Surrogate-model predictions

zinc-blende GaAs (F-43m), B occupying one Ga site and a single N interstitial on neighbouring sites | ML-predicted HSE06 | reaction energy gain for B_Ga(0) + N_i(+1) → B_Ga–N_i(+1): 0.62 eV
m-HfO2, O_Hf-Be_i pair | surrogate HSE06 | binding energy of the neutral pair: 5.07 eV
tetragonal SrTiO3, Mo on the Sr site next to Se in place of one O atom | estimated HSE06 | complex binding energy for total charge +8: -0.21 eV
ZrSiO4 (I41/amd), Na_i defect with the Sb-on-Si substitution as its nearest neighbour | ML-predicted HSE06 | fixed-charge binding energy for Sb_Si(+1) + Na_i(+1) → Sb_Si–Na_i(+2): -0.22 eV
beta-Ga2O3 (C2/m), nearest-neighbour pair of the Cr interstitial and Cr at an interstitial site | ML-HSE06 | association energy for Cr_i(+2) + Cr_i(+2) → Cr_i–Cr_i(+4): -0.82 eV
zinc-blende AlAs, Na on Al's site next to interstitial Cr | estimated HSE06 | complex binding energy, Na_Al(-1) + Cr_i(+1) → Na_Al–Cr_i(0): 1.63 eV
monoclinic ZrO2 (P21/c), vacancy of Zr next to interstitial K | ML-HSE06 | neutral complex dissociation energy: 5.33 eV
argutite (GeO2), single Ti atom replacing Ge next to the Ge interstitial | estimated HSE06 | binding energy evaluated at the conduction band's bottom: 0.64 eV
bixbyite Y2O3, extra O atom between lattice sites paired with Ga at a site normally held by Y at nearest-neighbour distance | surrogate HSE06 | defect-pair binding energy for Ga_Y(0) + O_i(+1) → Ga_Y–O_i(+1): 0.71 eV
diamond, complex of a gold atom occupying a carbon site and chlorine substituting for carbon | surrogate HSE06 | association energy for Au_C(-1) + Cl_C(0) → Au_C–Cl_C(-1): 6.08 eV
Hf0.5Zr0.5O2 in hafnia's polar orthorhombic form, with Hf and Zr in alternate (001) planes, Li on Zr's site next to interstitial Na | ML-estimated HSE06 | energy released by the reaction Li_Zr(0) + Na_i(+1) → Li_Zr–Na_i(+1): 0.87 eV
hexagonal La2O3 (P-3m1), Cr_i defect next to Zr on the La sublattice | ML-estimated HSE06 | binding energy for all-neutral constituents: 0.85 eV
silicon, nearest-neighbour pair of an extra O atom between lattice sites and the Fe_i defect | ML-predicted HSE06 | energy lowering upon pairing, Fe_i(+1) + O_i(0) → Fe_i–O_i(+1): 0.44 eV
4H-SiC, Re_Si-H_i complex | ML-estimated HSE06 | pair binding energy (Re_Si(+1) + H_i(-1) → Re_Si–H_i(0)): 1.6 eV
CuAu-I ordered InGaAs2 (P-4m2), vacancy of Ga next to interstitial vanadium (V, which isn't a vacancy), an ordered alloy | ML-estimated HSE06 | binding energy (positive if they attract) (Fermi level at the valence band's top): 2.72 eV
zinc-blende InP (F-43m), first-neighbour pair formed by Sc at a site normally held by In and Sb occupying one In site | ML-HSE06 | binding energy of the complex formed via Sb_In(+1) + Sc_In(0) → Sb_In–Sc_In(+1): 0.04 eV
2H-MoS2 (P63/mmc), Be on Mo's site next to a vacancy of Mo | surrogate HSE06 | binding energy of the complex formed via Be_Mo(-1) + v_Mo(-1) → Be_Mo–v_Mo(-2): 1.32 eV
wurtzite aluminum nitride, interstitial vanadium complexed with a substitutional Sc impurity at the Al site | surrogate HSE06 hybrid DFT | complex binding energy for Sc<sub>Al</sub><sup>0</sup> + vanadium<sub>i</sub><sup>1-</sup> → (Sc<sub>Al</sub>–vanadium<sub>i</sub>)<sup>1-</sup> (positive = bound): 0.85 eV
rock-salt MgO, extra C atom between lattice sites next to the Ga-on-Mg substitution | estimated HSE06 | binding energy with pair and constituents neutral: 2.44 eV
quartz (SiO2) (P3221), single Ga atom replacing O and the P-on-Si substitution on neighbouring sites | surrogate HSE06 | binding energy (positive if they attract) (Ga_O(+2) + P_Si(+1) → Ga_O–P_Si(+3)): -0.48 eV
wurtzite GaN, sulfur in place of one nitrogen atom paired with a Li_i interstitial | ML-HSE06 | stabilization energy of the pair in S_N(+1) + Li_i(+1) → S_N–Li_i(+2): -0.42 eV
crystalline InGaZnO4, with Ga and Zn ordered in rows, Be_In-Mg_Ga complex | ML-estimated HSE06 | binding energy (positive if they attract) (Fermi level at the conduction band's bottom): -0.2 eV
h-BN (P63/mmc), I on N's site next to Na on B's site | ML-HSE06 | association energy for I_N(0) + Na_B(-2) → I_N–Na_B(-2): 2.16 eV
β-Si3N4, Te_N-Cr_i pair | estimated HSE06 | neutral binding energy: 1.5 eV